P42/n Hf3Ge(100) on P42/nmc HfO2(001); ML-r2SCAN+rVV10 with HSE06 band edges (remark: this method failed a lab check); p-type barrier height 4.9 eV
C13H11NiCuN3 in No. 36; ML-r2SCAN+rVV10 shifted to the HSE06 gap; static electronic birefringence 0.24